Surrogate-model predictions

V_{N}-mediated P_{N} diffusion in wurtzite aluminum nitride (+3 charge state) was studied in estimated HSE, where its migration barrier equals 3.42 eV. Within ML-estimated HSE, Re substituting for Hf paired with a Mn interstitial defect (Re_{Hf}–Mn_{i}) in polar orthorhombic hafnium oxide (Pca21) (remark: shallow levels aren't counted) is found to have a transition level above valence band (+7/+6) of 0.95 eV. Ti on Hf's site next to W on Hf's site in HfZrO4 (Pc) (an ordered alloy) was studied in estimated HSE, where its binding energy (positive if they attract) (Ti_Hf(-1) + W_Hf(-3) → Ti_Hf–W_Hf(-4)) equals -0.15 eV. Within ML-HSE, Mn substituting for B paired with Si substituting for B (MnB–SiB) in cubic boron nitride is found to have a binding energy (positive if they attract) (Fermi level at the valence band's top) of -1.33 eV. Nb substituting for Zn paired with Y substituting for Ga (NbZn–YGa) in monoclinic InGaZnO4 (IGZO) (P2/m) (chemically ordered alloy) was studied in ML-predicted HSE (remark: shallow levels aren't counted), where its transition level above valence band (+2/+1) equals 2.63 eV. Be on W's site next to Mg on W's site in 2H-WS2 (P63/mmc) was studied in estimated HSE (remark: shallow levels aren't counted), where its transition level above valence band (-1/-2) equals 0.73 eV. Within surrogate HSE, Ge migration by the interstitial mechanism in YF3 (Pnma) (orthorhombic, charge +4) is found to have a migration barrier of 2 eV. Ge at a substitutional site paired with In at a substitutional site (GeC–InC) in diamond (carbon) was studied in estimated HSE, where its binding energy (positive if they attract) (Ge_C(0) + In_C(+1) → Ge_C–In_C(+1)) equals 0.86 eV. Within ML-estimated r²SCAN, migration of the Re interstitial in zircon-type ZrSiO4 (neutral) is found to have a migration barrier of 1.1 eV. Within ML-HSE, S on Si's site next to interstitial vanadium (V, which isn't a vacancy) in 4H-SiC (P63mc) (remark: shallow levels aren't counted) is found to have a transition level above valence band (0/-1) of 3 eV. Within ML-estimated HSE, Ag substituting for Ga paired with a P-site vacancy (AgGa–VP) in zinc-blende gallium phosphide is found to have a binding energy (positive if they attract) (between neutral defects) of 2.81 eV. Within estimated HSE, Cd substituting for Sn paired with In substituting for Sn (CdSn–InSn) in rutile tin dioxide is found to have a binding energy (positive if they attract) (Cd_Sn(0) + In_Sn(0) → Cd_Sn–In_Sn(0)) of 0.76 eV. Within surrogate HSE, Ca on Zr's site next to In on Zr's site in monoclinic ZrO2 (P21/c) is found to have a binding energy (positive if they attract) (Ca_Zr(-2) + In_Zr(-1) → Ca_Zr–In_Zr(-3)) of -0.27 eV. B on In's site next to Ta on In's site in zinc-blende InP (F-43m) was studied in ML-predicted HSE (remark: shallow levels aren't counted), where its transition level above valence band (+2/+1) equals 0.97 eV. Migration of the B interstitial in β-gallium oxide (+1 charge state) was studied in ML-HSE, where its migration barrier equals 1.22 eV. Within surrogate HSE, S substituting for O paired with a H interstitial defect (S_{O}–H_{i}) in bixbyite indium oxide is found to have a binding energy (positive if they attract) (between neutral defects) of 0.15 eV. Au at a substitutional site paired with Pd at a substitutional site (AuSi–PdSi) in diamond cubic silicon (Fd-3m) was studied in ML-estimated HSE, where its binding energy (positive if they attract) (Fermi level at mid-gap) equals 1.51 eV. Within estimated HSE, Be substituting for Ce paired with an O-site vacancy (BeCe–VO) in ceria (CeO2) is found to have a binding energy (positive if they attract) (Be_Ce(-2) + v_O(+2) → Be_Ce–v_O(0)) of 1.4 eV. Ga substituting for Ge paired with a vanadium interstitial defect in tetragonal germanium dioxide was studied in surrogate HSE (remark: shallow levels aren't counted), where its transition level above valence band (+1/0) equals 3.26 eV. C substituting for O paired with a Co interstitial defect (C_{O}–Co_{i}) in anatase titanium dioxide was studied in ML-estimated HSE (remark: shallow levels aren't counted), where its transition level above valence band (+7/+6) equals 2.21 eV. Si on Al's site next to interstitial N in theta-Al2O3 (C2/m) was studied in ML-predicted HSE, where its binding energy (positive if they attract) (Si_Al(+1) + N_i(-1) → Si_Al–N_i(0)) equals 1.08 eV. Pt on Ge's site next to interstitial Li in diamond-cubic Ge (Fd-3m) was studied in surrogate HSE, where its binding energy (positive if they attract) (Fermi level at the conduction band's bottom) equals 0.78 eV. Within surrogate HSE, Al substituting for Si paired with Na substituting for Si (AlSi–NaSi) in α-quartz silica is found to have a binding energy (positive if they attract) (between neutral defects) of 2.11 eV. Within ML-estimated HSE, P on As's site next to interstitial Li in zinc-blende GaAs (F-43m) is found to have a binding energy (positive if they attract) (Fermi level at the valence band's top) of -0.07 eV.